Machine-learning estimates, not calculations

compound & functional & remark & result \\
\hline
CrB-type TaB(001) grown on tetragonal Rb2CaH4(001) & ML-r2SCAN+rVV10 & this method failed a lab check: work of separation & work per unit area to separate the interface into two free surfaces 1.1 J m-2 \\
fcc Pd(110) grown on rhombohedral Pd20Te7(11-20) & ML-r2SCAN+rVV10 & - & work per unit area to separate the interface into two free surfaces 2.9 J m-2 \\
TaN(11-20) [P-6m2] grown on tetragonal Mo3B2(100) & ML-r2SCAN+rVV10 & - & work per unit area to separate the interface into two free surfaces 4 J m-2 \\
P-6m2 MoC(11-20) on R-3c GaF3(10-14) & ML-r2SCAN+rVV10 & this method failed a lab check: work of separation & work per unit area to separate the interface into two free surfaces 1.8 J m-2 \\
cubic TiIr3(100) grown on chalcopyrite MgGeAs2(001) & ML-r2SCAN+rVV10 & this method failed a lab check: work of separation & work per unit area to separate the interface into two free surfaces 3.4 J m-2 \\
VN(001)–Hf(0001) interface & ML-r2SCAN+rVV10 & this method has passed no lab check, and failed one on pairs that react & reversible work per unit area to separate the interface into two free surfaces 3.8 J m-2 \\
R32 Ni3S2(10-11) on F-43m HfPdSn(100) & ML-r2SCAN+rVV10 & this method failed a lab check: work of separation & work per unit area to separate the interface into two free surfaces 2 J m-2 \\
tetragonal Hf2Ge(112) grown on hexagonal Nb2AlC(0001) & ML-r2SCAN+rVV10 & - & work per unit area to separate the interface into two free surfaces 4.4 J m-2 \\
CuAu(101) on Si3N4(10−10) (β-silicon nitride structure) & ML-r2SCAN+rVV10 & this method failed its lab check & reversible work per unit area to separate the interface into two free surfaces 1.5 J m-2 \\
rutile-structured TiO2(110)–Pb(111) interface & ML-r2SCAN+rVV10 & this method failed a lab check: a work of adhesion's change between two substrates & reversible work per unit area to separate the interface into two free surfaces 0.7 J m-2 \\
cubic PbTe(100) grown on CdSb-type ZnAs(100) & ML-r2SCAN+rVV10 & - & work per unit area to separate the interface into two free surfaces 0.4 J m-2 \\
fcc Cu(100) grown on β-Ba2TiO4(10-1) & ML-r2SCAN+rVV10 & this method failed a lab check: work of separation & work per unit area to separate the interface into two free surfaces 1.1 J m-2 \\